1. CaHfO3/La0.5Y0.5Al0.25Lu0.75O3 heterojunction (substrate: SrTiO3(001)): an ML model of a dielectric-dependent hybrid with spin–orbit coupling (remark: this method failed a lab check) hole barrier from the first layer into the second -0.9 eV